Fm-3m RbH(110) on Pmc21 ScAlN2(110) [wurtzite (10-10)] by ML-r2SCAN+rVV10 -> interface dipole barrier -1.8 eV
Fm-3m NaF(100) on I-42d CuInS2(101) by ML-r2SCAN+rVV10 -> interface dipole barrier -1.3 eV
Cmce P(010)/P-3m1 Ge2Sb2Te5(0001) junction by ML-r2SCAN+rVV10 -> interface dipole barrier 0.1 eV
P-3m1 MgI2(01-11)/Pnma Cd2GeAs4(100) junction by ML-r2SCAN+rVV10 -> interface dipole barrier 0.0 eV
P63mc InN(10-10) on I41/amd In2S3(001) by ML-r2SCAN+rVV10 -> interface dipole barrier -0.6 eV
Im-3m Ta(110) on R-3c IrF3(11-20) by ML-r2SCAN+rVV10 -> interface dipole barrier -2.0 eV
Fm-3m LaBi(100)/Fm-3m Li2O(111) junction, lattice match 2 by ML-r2SCAN+rVV10 -> interface dipole barrier 1.6 eV
R-3m CdCN2(01-12)/Fm-3m CaS(100) junction by ML-r2SCAN+rVV10 -> interface dipole barrier 0.3 eV